Values estimated by a neural network for real and hypothetical materials (not simulated directly)

CdZnTe2(001)/ZrGa interface; ML-r2SCAN with HSE06 band edges (remark: this method failed a lab check); n-type Schottky barrier 0.77 eV
Cd6SeSO4 (Cc); ML-r2SCAN+rVV10; Tr(κ_L)/3 of the isotopically pure material at 300 K (BTE, r2SCAN functional) 2.27 W/m·K
amorphous Zr51Ta38Y11 oxide; ML-r2SCAN with HSE06's shift (remark: a learned potential made the glass; this method failed a lab check); estimated Tauc band gap 4.87 eV
amorphous SiO2/HfO2 stack with a layer of gadolinium oxide at a cation areal density of 3.6×10¹⁴ cm⁻²; ML-r²SCAN (remark: a learned potential made the glass; this method failed a lab check; the HfO2 is largely crystalline); V_th shift -0.446 V
Si(110)/Nb3Pt interface, with Li segregation; ML-r2SCAN with HSE06 band edges (remark: this method failed a lab check); n-type Schottky barrier 0.39 eV
Ta9Si2B9(131) surface (Cmmm); ML-r²SCAN; work function 4.36 eV
interface between Al3Sc(111) and HfO2(100) (polar orthorhombic hafnia type); ML-r2SCAN+rVV10 with HSE06 band edges; n-type Schottky barrier 1.63 eV
AsZn2GaO6 (R3); ML-r²SCAN; hole effective mass m_p* 3.4 m0
bilayer InRbP2Te6; ML-r2SCAN+rVV10 (remark: this method failed a lab check); interlayer separation energy 0.266 J m⁻²
interface between V(110) and rock salt-structured NaF(110); ML-r2SCAN+rVV10 with HSE06 band edges; n-type Schottky barrier 1.80 eV
NH4In4F5 (Cmm2); ML-DD-RSH-CAM with spin-orbit coupling; estimated E_g 2.90 eV
Ag8TaYTe4S4(101) surface (I-4); ML-r2SCAN+rVV10; surface energy γ 0.40 J m⁻²
Rb2TlInCl4 (P2/m), Sb on Tl's site; an ML model of the study of a defect (r2SCAN+rVV10, against HSE06's band edges) (remark: further charges may be stable); mid-gap defect formation energy in the most favourable chemical-potential limit 1.50 eV
Mg3Sb2O6(01-1) surface (P-1); ML-r²SCAN; surface energy γ 0.48 J m⁻²
Zn2SnSiAs4 (I-4), Dy on Zn's site, in the growth that favours it most; ML-r2SCAN with HSE06 band edges (remark: further charges may be stable); formation energy with the Fermi level at midgap 2.19 eV
Si(110)/HfC interface, with As segregation; ML-r²SCAN; interfacial energy 0.93 J m⁻²